Machine-learning estimates, not calculations

Compound; Space group; System; Functional; Result
hexagonal GeO2; -; one Li atom in place of a host Ge atom as a nearest neighbour of a single Cd atom replacing Ge; surrogate HSE06; defect-pair binding energy for Cd_Ge(-1) + Li_Ge(-1) → Cd_Ge–Li_Ge(-2) 1.13 eV
In2O3; Ia-3; N interstitial, q = +5, bixbyite; ML-predicted r2SCAN; energy barrier for diffusion (excluding formation) 1.56 eV